According to ML-r²SCAN+rVV10, KSnCl3 in Cmcm has a m_h* of 0.95 m₀.